1. CsCuFeF6 (P1), (011) surface, from the bulk band edges: ML-DFT (r2SCAN) valence band maximum below the vacuum level 6.6 eV
2. cadmium germanium diarsenide (Pna21, no. 33), (320) slab, from the bulk band edges: ML-r2SCAN+rVV10 valence band maximum below the vacuum level 4.9 eV
3. Ba2Ca2Bi2O (I4/mmm, no. 139), (103) slab, from the bulk band edges: ML-r2SCAN+rVV10 valence band maximum below the vacuum level 3.0 eV
4. strontium manganese diphosphate (P-1, no. 2), (001) slab, from the bulk band edges: ML-hybrid DFT (HSE06) valence band maximum below the vacuum level 6.9 eV